a-Si$_{22.2}$Bi$_8$Hf$_{4.5}$O$_{65.3}$ / ML-DFT (r2SCAN) (remark: a learned potential made the glass) / ε$_s$ 8.2
distrontium zinc disilicate [No. 113], V$_\text{O}^{0}$, under oxygen-rich conditions / ML-DFT (r2SCAN) / E$_{form}$ 5.41 eV
CaLi$_4$Sb$_2$ [No. 166] / ML-r²SCAN+rVV10 / B$_0$ 35.8 GPa
InPSe2S2 [P2_1/c, #14], (100)-oriented surface / ML-DFT (r2SCAN) / E$_{vac}$ − E$_{VBM}$ 6.25 eV